# Surrogate-model predictions for materials that may not exist

When Cs2Sn2Ge2O7 (space group P-3m1, trigonal) is calculated with ML-r2SCAN, the CBM effective mass is 0.62 m₀. We ran ML-r2SCAN on ordered W0.5Mo0.5SiP3 (space group P-3m1, trigonal) and found that its CBM effective mass is 0.51 m₀. When Bi2CdTiO6 (space group C2/c, monoclinic) is calculated with ML-r2SCAN, the CBM effective mass is 1.15 m₀. We ran ML-r2SCAN on Li3TaH3IrO8 (space group P-1) and found that its CBM effective mass is 12.9 m₀. When MgCl2·4H2O (space group Pbcn) is calculated with ML-r2SCAN+rVV10, the CBM effective mass is 0.45 m₀. We ran ML-r2SCAN+rVV10 on RbNdSnS4 (space group P2_1, monoclinic) and found that its CBM effective mass is 0.98 m₀. We ran ML-r2SCAN on AgPdPtO4 (space group Imma, orthorhombic) and found that its CBM effective mass is 0.94 m₀. When CdAlBS4 (space group I-4, tetragonal) is calculated with ML-r2SCAN, without spin-orbit coupling, over all directions, the CBM effective mass is 0.39 m₀. When MoTi3(AsO4)6 (space group R3, rhombohedral) is calculated with ML-r2SCAN, the CBM effective mass is 12.4 m₀. We ran ML-r2SCAN+rVV10 on Ga3H3AuC11NO4 (space group P-1, triclinic) and found that its CBM effective mass is 2.47 m₀. We ran ML-r2SCAN+rVV10 on UPH14C16Cl4 (space group P-1, triclinic) and found that its CBM effective mass is 13.5 m₀. We ran ML-r2SCAN+rVV10 on Cs2LaCeSe4 (space group P-3m1, trigonal) and found that its CBM effective mass is 4.4 m₀. We ran ML-r2SCAN+rVV10 on HgTe2O2F10 (space group C2/c, monoclinic) and found that its CBM effective mass is 0.74 m₀. We ran ML-r2SCAN+rVV10 on TiHTeI (space group R3m, rhombohedral) and found that its CBM effective mass is 0.99 m₀. We ran ML-r2SCAN on Li2GeSiS4 (space group Pmn21) and found that its CBM effective mass is 0.56 m₀. When CuCoICl3 (space group P1) is calculated with ML-r2SCAN+U+rVV10, the CBM effective mass is 8.0 m₀. When C16H12CdN6O4 (space group C2/c) is calculated with ML-r2SCAN+rVV10, the CBM effective mass is 8.5 m₀. We ran ML-r2SCAN on Ba3PtS4 (space group Pmm2) and found that its CBM effective mass is 0.64 m₀. When BiCdInBr6 (space group P-31c, trigonal) is calculated with ML-r2SCAN+rVV10, the CBM effective mass is 0.74 m₀. When strontium thioaluminate (SrAl2S4) (space group Fddd, orthorhombic) is calculated with ML-r2SCAN, the CBM effective mass is 0.71 m₀. We ran ML-r2SCAN, without spin-orbit coupling, over all directions on W2Si3P6Se (space group P3m1, trigonal) and found that its CBM effective mass is 0.47 m₀. When CsCoH2 (space group Pnma) is calculated with ML-r2SCAN, the CBM effective mass is 1.26 m₀. When CrAs3O9 (space group P-6c2, hexagonal) is calculated with ML-r2SCAN+U, the CBM effective mass is 1.01 m₀. We ran ML-r2SCAN on Tl4SbAt3Pb6O21 (space group P2_1/c, monoclinic) and found that its CBM effective mass is 0.66 m₀. We ran ML-r2SCAN+rVV10 on C5H6Cl2HgBr2N2 (space group P-1) and found that its CBM effective mass is 2.60 m₀. When BaSrCeCo2O6 (space group P1, triclinic) is calculated with ML-r2SCAN+U, the CBM effective mass is 23.6 m₀. We ran ML-r2SCAN on cesium sodium hexacyanocobaltate(III) (Cs2NaCo(CN)6) (space group P2_1/c, monoclinic) and found that its CBM effective mass is 34 m₀. When Na2SnBr6 (space group P-31m) is calculated with ML-r2SCAN+rVV10, the CBM effective mass is 0.70 m₀. When RbBaTiTaO6 (space group Cmc2_1, orthorhombic) is calculated with ML-r2SCAN, the CBM effective mass is 0.78 m₀. We ran ML-r2SCAN on Na2TlInO4 (space group P2_1, monoclinic) and found that its CBM effective mass is 0.28 m₀. When Ba5Ge2N6 (space group P41212) is calculated with ML-r2SCAN, the CBM effective mass is 0.49 m₀. We ran ML-r2SCAN+rVV10 on NaLiCaF4 (space group P-1) and found that its CBM effective mass is 0.64 m₀.